Values estimated by a neural network for known or invented materials (not first-principles results)

crystal & symmetry & functional & zero-frequency electronic refractive index \\
\hline
orthorhombic Li$_{12}$MnO$_{7}$ & Pnma, No. 62 & ML-r²SCAN+U shifted to the HSE06 gap & 1.70 \\
monoclinic Li$_{2}$Hg$_{3}$Se$_{4}$ & C2/c, No. 15 & ML-r²SCAN+rVV10 shifted to the HSE06 gap & 2.70 \\
SrCdS2 & Cmcm & ML-r²SCAN+rVV10 shifted to the HSE06 gap & 2.27 \\
monoclinic AgCuPO$_{4}$ & P2$_{1}$/c, No. 14 & ML-r²SCAN shifted to the HSE06 gap & 1.91 \\
trigonal TlSrSbI$_{6}$ & P312, No. 149 & ML-r²SCAN+rVV10 shifted to the HSE06 gap & 2.34 \\
hexagonal ThTa$_{4}$S$_{8}$ & P6$_{3}$/mmc, No. 194 & ML-r²SCAN shifted to the HSE06 gap & 3.47 \\
trigonal SrMg$_{5}$Sb$_{4}$ & P$\bar{3}$m1, No. 164 & ML-r²SCAN+rVV10 shifted to the HSE06 gap & 3.16 \\
N13H9BrOS & P21 & ML-r²SCAN+rVV10 shifted to the HSE06 gap & 1.76 \\
rhombohedral Ca$_{2}$Sn(OH)$_{6}$ & R$\bar{3}$, No. 148 & ML-r²SCAN+rVV10 shifted to the HSE06 gap & 1.70 \\
monoclinic BHTe & Cm, No. 8 & ML-r²SCAN+rVV10 shifted to the HSE06 gap & 2.53 \\
rhombohedral Gd$_{2}$GaFeO$_{6}$ & R$\bar{3}$, No. 148 & ML-r²SCAN+U shifted to the HSE06 gap & 2.11 \\
UPa3Tl8Sb8Se24 & C2/m & ML-r²SCAN+rVV10 shifted to the HSE06 gap & 3.25 \\
CaGePb2S7 & P3c1 & ML-r²SCAN+rVV10 shifted to the HSE06 gap & 2.86 \\
triclinic Sr$_{2}$MnTeO$_{6}$ & P$\bar{1}$, No. 2 & ML-r²SCAN+U shifted to the HSE06 gap & 1.95 \\
Rb2YLaTe4 & P2/m & ML-r²SCAN+rVV10 shifted to the HSE06 gap & 2.43 \\
tetragonal Au$_{4}$TiSe$_{4}$ & I$\bar{4}$2m, No. 121 & ML-r²SCAN shifted to the HSE06 gap & 3.28 \\